Values estimated by a neural network.

With ML-r²SCAN, we obtain for La6MoLi (Amm2) a small-sphere absorption in water over the 700–1350 nm range of 3.62 μm²/μm³.
Calculations on the nickel arsenide Ni4As11 (P-1) with ML-r²SCAN yield a small-sphere absorption in water over the 700–1350 nm range of 4.28 μm²/μm³.
Calculations on intermetallic Sc6SnCu (P4/m) with ML-r²SCAN yield a small-sphere absorption in water over the 700–1350 nm range of 6.13 μm²/μm³.
With ML-r²SCAN, we obtain for SrZnIn2 (Cmcm) a small-sphere absorption in water over the 700–1350 nm range of 5.12 μm²/μm³.
With ML-r²SCAN, we obtain for intermetallic SrHf2Au (Pmma) a small-sphere absorption in water over the 700–1350 nm range of 5.71 μm²/μm³.
With ML-r²SCAN, we obtain for FeCuIrAl (F-43m) a small-sphere absorption in water over the 700–1350 nm range of 5.83 μm²/μm³.
With ML-r²SCAN, we obtain for Zr3Mn3V3Sb2Pd (R-3m) a small-sphere absorption in water over the 700–1350 nm range of 4.58 μm²/μm³.
With ML-r²SCAN+rVV10, we obtain for Mn14Sr15Si14Ge4C7 (I4/mmm) a small-sphere absorption in water over the 700–1350 nm range of 5.83 μm²/μm³.
With ML-r²SCAN, we obtain for the strontium gallium silicide Sr2GaSi (P21/m) a small-sphere absorption in water over the 700–1350 nm range of 5.41 μm²/μm³.
Calculations on the gallium silver arsenide Ga4Ag3As (R-3m) with ML-r²SCAN yield a small-sphere absorption in water over the 700–1350 nm range of 2.47 μm²/μm³.
With ML-r²SCAN, we obtain for PdAg2Ga8 (C2/m) a small-sphere absorption in water over the 700–1350 nm range of 2.28 μm²/μm³.
With ML-r²SCAN, we obtain for intermetallic IrNi4Zn3 (P4/mmm) a small-sphere absorption in water over the 700–1350 nm range of 3.70 μm²/μm³.
With ML-r²SCAN, we obtain for intermetallic CaMgMn (P-3m1) a small-sphere absorption in water over the 700–1350 nm range of 4.89 μm²/μm³.
With ML-r²SCAN, we obtain for intermetallic TiCu2Pt3 (Pmmm) a small-sphere absorption in water over the 700–1350 nm range of 3.90 μm²/μm³.
Calculations on LaSn5In (I-4m2) with ML-r²SCAN yield a small-sphere absorption in water over the 700–1350 nm range of 2.41 μm²/μm³.
Calculations on intermetallic VAg2Ga (F-43m) with ML-r²SCAN yield a small-sphere absorption in water over the 700–1350 nm range of 6.10 μm²/μm³.